These calculated values have been blurred a little, so none is exact

| Crystal | System | Theory | Remark | Result |
|---|---|---|---|---|
| monoclinic HfO2 | single Si atom replacing Hf next to a single La atom replacing Hf | approximate HSE06 | the host may rearrange around La_Hf–Si_Hf(+2) | E(+2/0) − E_VBM 0.55 eV |
| bixbyite In2O3 | substitutional F on the O sublattice paired with Mg substituting for In | approximate HSE06 | - | binding energy evaluated at mid-gap 0.61 eV |